# Values estimated by a neural network for materials that may not exist (not simulated directly)

| Formula | Symmetry | Method | Result |
|---|---|---|---|
| Cs3FeH7 | P2_1/m, no. 11 | ML-r²SCAN | hole mass (along c) 27.9 m_e |
| NbO4Sb | I4_1/a, no. 88 | ML-r²SCAN shifted to the HSE06 gap | refractive index at 589 nm (along c) 2.48 |